Rough figures, taken from calculations and perturbed at random

{"compound": "monoclinic HfO2", "space_group": "P2_1/c, monoclinic", "system": "Si_Hf-N_i complex", "method": "approximate HSE", "remark": "N_i can rearrange into a lower defect", "binding energy Eb (> 0 is attractive) for (Si_Hf–N_i)′ from Si_Hf^{×} + N_i′ [eV]": 1.57}